Compound  Space group  Case  Method  Remark  Result
KNi2Au3  P6/mmm  (11-20) surface  ML-r2SCAN+rVV10  -  work function φ 4.02 eV
La2PmSc2Pd2SeS6  P4mm  (110) surface  an ML model of the study of adsorption in HSE06+D4 (starting from r2SCAN's structures)  -  ΔE_ads of H (HSE06-D4) -0.40 eV
orthorhombic SnS  Pnma  S vacancy hopping, ion charge: -2, path: the easiest  ML-r2SCAN+rVV10 on a learned potential's paths  -  migration energy ΔE_m 0.64 eV
monoclinic Ca2LaAsO6  P21/c  -  ML-r2SCAN meta-GGA  -  predicted bandgap 4.45 eV
Tc3Ru–SiO2 interface  -  -  ML-r2SCAN meta-GGA  a learned potential made the glass; this method failed a lab check  effective gate work function φ_m,eff 4.20 eV
amorphous Si60Al32La8 oxynitride with 24% N  -  -  ML-r2SCAN meta-GGA  a learned potential made the glass  formation energy -2.54 eV atom⁻¹
triclinic Zn8Cd7BaTe4Se12 (2 1 0) surface  P1  -  ML-r2SCAN meta-GGA  -  surface energy per unit area 0.36 J/m²
R3m MoS2(0001) on Fd-3m Si(100), fit 3  -  -  ML-r2SCAN+rVV10 with HSE06 band edges  -  hole barrier from MoS2 into Si -0.11 eV
YH2(110)/AlN(0001)A interface, lattice match 2  -  -  ML-r2SCAN+rVV10 with HSE06 band edges  this method failed a lab check  n-SBH 1.90 eV
KNaMoO2F4  P4/nmm  (001) surface, from the bulk band edges  ML-r2SCAN meta-GGA  -  VBM depth below vacuum 7.83 eV
La0.5Bi0.5InO3/KTa0.5Sb0.5O3 on PrScO3(001)  -  -  an ML model of a dielectric-dependent hybrid+SOC  this method failed a lab check  electron barrier from La0.5Bi0.5InO3 into KTa0.5Sb0.5O3 -0.35 eV
trigonal Pd2Ta (10-12) surface  P-3m1  -  ML-r2SCAN+rVV10  -  surface energy per unit area 2.40 J/m²
Nb(110) on CaTiO3(100) (orthorhombic perovskite structure)  -  -  ML-r2SCAN+rVV10  this method failed a lab check  ideal work of separation (W_sep) 2.12 J/m²
ScGe on H-terminated diamond(001)  -  -  ML-r2SCAN with HSE06 band edges  this method failed a lab check  n-SBH 4.52 eV
ZrTi2N4  Pnma  (101) surface  ML-r2SCAN meta-GGA  -  surface energy per unit area 1.69 J/m²
GaAs/In0.75Ga0.25As0.5625Sb0.4375 on GaSb(001)  -  -  ML-HSE06+SOC  this method failed a lab check  hole barrier from GaAs into In0.75Ga0.25As0.5625Sb0.4375 -0.04 eV
triclinic RaNi2(PO4)2 (0 0 1) surface  P-1  -  ML-r2SCAN+U  -  surface energy per unit area 0.49 J/m²
orthorhombic AgBiOCl2  Cmcm  Sn-for-Bi substitution (Sn_Bi)  ML-r2SCAN with HSE06 band edges  further charges may be stable  (+/0) level relative to the valence band maximum 0.73 eV
RhTe(10-10)/CdTe(110) interface  -  -  ML-r2SCAN+rVV10 with HSE06 band edges  this method failed a lab check  n-SBH 0.48 eV
Ba2PbO4(110) grown on AlN(11-20)  -  -  ML-r2SCAN+rVV10  this method failed a lab check  separation work 1.80 J/m²
tetragonal MnSiGe  P4/nmm  Mn vacancy hopping, path: the easiest  ML-r2SCAN on a learned potential's paths  -  migration energy ΔE_m 1.96 eV
Mg2Si2As3P  C2  O on As's site, in the growth that favours it most  ML-r2SCAN with HSE06 band edges  further charges may be stable  ΔH_f (E_F = E_VBM + E_g/2) 2.40 eV
trigonal Tl2Ga2Sb2O7  P-3m1  -  ML-r2SCAN meta-GGA  -  r2SCAN-calculated ε_inf 3.97
tetragonal In12Sn3Bi  P4/mmm  -  ML-r2SCAN meta-GGA  -  ħω_p 7.79 eV